# Estimates from a network trained on simulations for possibly hypothetical materials (not first-principles results)

the TiO2-terminated BaTiO3(001)–Pt3Sn(111) interface was studied in ML-r2SCAN+rVV10 with HSE06 band edges, where its Schottky barrier height for electrons equals 0.40 eV.

Within ML-r2SCAN+rVV10 with HSE06 band edges, SiS2(110) covered by RbI(100) is found to have a band offset VBM(RbI) − VBM(SiS2) of 0.97 eV.